Estimates, from a fitted model

Columns: ML-estimated thermal conductivity λ [W/(m K)]; ML-estimated average volume per atom [Å³ per atom]; ML-estimated enthalpy of formation [eV/atom]
La-Ba-Hf compound La$_{0.68}$Ba$_{0.32}$Hf$_6$: 8.0 24.3 -0.04
CrCuTe2: 1.37 23.1 -0.31
magnesium cobalt oxide Mg$_{0.59}$Co$_{2.41}$O$_4$: 9.6 9.45 -1.62
TiSbRu: 11.7 18.84 -0.54
Ti-Ni-Bi compound Ti$_3$Ni$_4$Bi$_4$: 3.69 19.26 -0.33
iron cadmium oxide FeCdO$_2$: 5.3 11.90 -1.40
Li0.0544Cu0.6256InAg0.3Te2: 1.42 30.6 -0.33
rhombohedral BaSiGa$_2$Se$_6$ (R3): 0.65 26.1 -1.09
holmium bismuth sulfide Ho$_3$Bi$_5$S$_{12}$: 0.73 24.2 -1.05
rubidium sulfide RbS$_2$: 0.88 30.3 -0.81
tetragonal KSbGeO (P4/nmm): 2.02 25.4 -0.96
gadolinium aluminum oxide Gd$_3$AlO$_6$: 3.06 13.65 -3.74
tetragonal YSbS$_2$O (P4/nmm): 2.23 20.5 -1.85
Sr-Lu-Bi compound Sr$_{2.85}$Lu$_{1.15}$Bi$_3$: 0.99 34.5 -1.00
monoclinic chromium lead sulfide Cr$_{10}$Pb$_6$S$_{21}$ (C2/m): 1.46 19.46 -0.78
GeSbF: 6.1 22.7 -0.99